Predictions of a model fitted to DFT for materials that may not exist (not calculations).

compound, theory, remark, result
"InxAl1−xAs (x = 0.4375)/AlP, (001) orientation, at the in-plane lattice constant of GaAs", ML-HSE06 + SOC, this method failed a lab check, barrier height for electrons going from In0.4375Al0.5625As to AlP -0.51 eV
Hg0.125Zn0.875Te/Hg0.6875Cd0.3125S0.6875Te0.3125 on InP(110), ML-HSE06 + SOC, this method failed a lab check, barrier height for electrons going from Hg0.125Zn0.875Te to Hg0.6875Cd0.3125S0.6875Te0.3125 -1.53 eV
"InxGa1−xAs (x = 0.1875)/GaAs1−xPx (x = 0.375), (001) orientation, at the in-plane lattice constant of Si0.25Ge0.75", ML-HSE06 + SOC, this method failed a lab check, barrier height for electrons going from In0.1875Ga0.8125As to GaAs0.625P0.375 0.41 eV
In0.3125Ga0.6875As0.5625Sb0.4375/In0.4375Al0.0625Ga0.5As on InP(001), ML-HSE06 + SOC, this method failed a lab check, barrier height for electrons going from In0.3125Ga0.6875As0.5625Sb0.4375 to In0.4375Al0.0625Ga0.5As -0.19 eV
"ZnxMg1−xSe (x = 0.4375)/InxAl1−xAs (x = 0.625), (001) orientation, at the in-plane lattice constant of InP", ML-HSE06 + SOC, this method failed a lab check, barrier height for electrons going from Zn0.4375Mg0.5625Se to In0.625Al0.375As -0.44 eV
"InxGa1−xSb (x = 0.1875)/InxAl1−xSb (x = 0.5), (001) orientation, at the in-plane lattice constant of InAs", ML-HSE06 + SOC, this method failed a lab check, barrier height for electrons going from In0.1875Ga0.8125Sb to In0.5Al0.5Sb 0.43 eV
"GaSb/CdSe, (001) orientation, at the in-plane lattice constant of GaAs", ML-HSE06 + SOC, this method failed a lab check, barrier height for electrons going from GaSb to CdSe -0.73 eV
GaAs0.875P0.125/AlP on GaAs(001), ML-HSE06 + SOC, this method failed a lab check, barrier height for electrons going from GaAs0.875P0.125 to AlP -0.41 eV
"ZnxCd1−xS (x = 0.5)/AlAs, (110) orientation, at the in-plane lattice constant of GaAs", ML-HSE06 + SOC, this method failed a lab check, barrier height for electrons going from Zn0.5Cd0.5S to AlAs 0.56 eV
"ZnS1−xTex (x = 0.8125)/InAs1−xPx (x = 0.375), (001) orientation, at the in-plane lattice constant of InP", ML-HSE06 + SOC, this method failed a lab check, barrier height for electrons going from ZnS0.1875Te0.8125 to InAs0.625P0.375 -1.12 eV
"Si/Si1−xGex (x = 0.0625), (110) orientation, at the in-plane lattice constant of Ge", ML-HSE06 + SOC, this method failed a lab check, barrier height for electrons going from Si to Si0.9375Ge0.0625 0.03 eV
"AlAs1−xPx (x = 0.9375)/CdxMg1−xS (x = 0.125), (001) orientation, at the in-plane lattice constant of GaAs0.75Sb0.25", ML-HSE06 + SOC, this method failed a lab check, barrier height for electrons going from AlAs0.0625P0.9375 to Cd0.125Mg0.875S 0.51 eV